At the ML-DFT-r2SCAN level, tetragonal MgZn4Cd3P4F4 (I-4m2) shows a maximum phonon frequency of 438 cm^-1.
At the ML-DFT-r2SCAN level, tetragonal Fe2Co4Zn2C (I4/mmm) shows a maximum phonon frequency of 703 cm^-1.
At the ML-r2SCAN+rVV10 level, monoclinic Cs4BeBiAs (P21/m) shows a maximum phonon frequency of 641 cm^-1.
At the ML-DFT-r2SCAN level, triclinic Ba2CdB6O12 (P-1) shows a maximum phonon frequency of 1600 cm^-1.
At the ML-DFT-r2SCAN level, orthorhombic Fe3TcIr4Rh9 (Pmmn) shows a maximum phonon frequency of 266 cm^-1.
According to ML-DFT-r2SCAN, monoclinic SrNb2O6 (C2/m) has a maximum phonon frequency of 889 cm^-1.
At the ML-DFT-r2SCAN level, hexagonal BaZn(BO3)F (P-6) shows a maximum phonon frequency of 1343 cm^-1.
At the ML-r2SCAN+rVV10 level, K2UH12C11Cl4O5 (P-1) shows a maximum phonon frequency of 3441 cm^-1.
According to ML-DFT-r2SCAN, La3In2Cu6SiPt6 (I4/mmm) has a maximum phonon frequency of 336 cm^-1.
At the ML-DFT-r2SCAN level, hexagonal AuCo3 (P63/mmc) shows a maximum phonon frequency of 268 cm^-1.
According to ML-r2SCAN+rVV10, cubic K7NaPo4I24 (Fm-3m) has a maximum phonon frequency of 167 cm^-1.
According to ML-DFT-r2SCAN, Mg4Mn2Cr2Au7S20 (Cmm2) has a maximum phonon frequency of 417 cm^-1.